# Machine-learning estimates for possibly hypothetical materials (not first-principles results)

At the ML-r2SCAN meta-GGA level, the TaTc–a-Al₂O₃ interface (remark: a learned potential made the glass; this method failed a lab check) shows an effective work function of 4.00 eV.
According to ML-r2SCAN meta-GGA, the Os₃Y–a-Al₂O₃ interface (remark: a learned potential made the glass; this method failed a lab check) has an effective work function of 3.60 eV.